We used a machine-learned model to estimate what the named method would give for every value below; these are not calculations or measurements. Some random noise has been added.

At the ML-predicted HSE06 level, the trap binding energy (last interstitial only, all species neutral, positive if trapped) for the defect in germanium made by adding interstitial Al to a vacant site bordered by three In in substitutional positions is about 2.5 eV.
System: the 1NN complex of Nb occupying one Si site with one H atom in place of a host Si atom in SiGe, ordered as zinc blende (the real alloy is random); functional: ML-predicted HSE06; complex binding energy (sum of the two neutral formation energies minus that of the neutral pair): about 3.0 eV.
The entry for the Ta_i defect as a nearest neighbour of a single Sr atom replacing Ge in SiGe (F-43m) (remark: all defects neutral) records the ML-predicted HSE06 pairwise binding energy as 2.7 eV.
Within ML-predicted HSE06, the cluster binding energy (isolated neutral vacancy and dopants minus the neutral cluster) for the BP3V cluster in Ge (Fd-3m) comes to 4.5 eV.
Modelling Nb occupying one Ge site and the Mo interstitial in adjacent positions in the germanium lattice with ML-predicted HSE06, one finds that the pair binding energy (energy of the isolated neutral defects minus that of the neutral pair) is 1.67 eV.
For reference, the ML-predicted HSE06 binding energy of the added interstitial for germanium containing the Cu interstitial attached to the Bi2V cluster (remark: all defects neutral) is about 2.5 eV.
Entry for the Au_i defect held at a vacancy decorated with four N on adjacent substitutional sites in silicon: ML-predicted HSE06 trapping energy (energy released when the neutral cluster binds one more neutral interstitial) = 1.3 eV.
Applied to the nearest-neighbour pair of one Ti atom in an interstitial position and a substitutional Ga atom in silicon, ML-predicted HSE06 gives the binding energy (separated minus paired, all defects neutral) as about 1.6 eV.
Method: ML-predicted HSE06; property: pair binding energy (neutral charge states, negative if unbound); structure: Ag at a site normally held by Si paired with the Au_i defect at nearest-neighbour distance in Si; value: 1.3 eV.
